According to ML-HSE06 with spin–orbit coupling, Cd0.4375Mg0.5625S/In0.75Al0.125Ga0.125As on InAs(001) (remark: this method failed a lab check) has a valence-band offset (Cd<sub>0.4375</sub>Mg<sub>0.5625</sub>S minus In<sub>0.75</sub>Al<sub>0.125</sub>Ga<sub>0.125</sub>As) of -1.58 eV.

At the ML-r2SCAN+rVV10 level, RbKCsBP<sub>2</sub> in C2/m shows an electron effective mass of 0.77 mₑ.

At the ML-DFT (r2SCAN) level, triclinic In4CuTeO6 in P-1 (300 K) shows a lattice thermal conductivity without isotope scattering of 5.2 W m-1 K-1.

At the ML-DD-RSH-CAM level, the hafnium vacancy (VHf) in HfTiFe<sub>2</sub>Ir<sub>2</sub>Ga<sub>2</sub> in P-4m2 (remark: further charges may be stable) shows a (0/1-) defect level above the top of the valence band of 0.29 eV.